Estimates for ideal, clean interfaces

rhombohedral RbLuO$_{2}$ (10$\bar{1}$4) on a fluorite ThO$_{2}$ (111) substrate by surrogate r2SCAN+rVV10 => W$_{sep}$ 0.77 J/m²
B2 HoMg (110) on an orthorhombic Zr$_{3}$AlN (001) substrate by surrogate r2SCAN+rVV10 => W$_{sep}$ 2.43 J/m²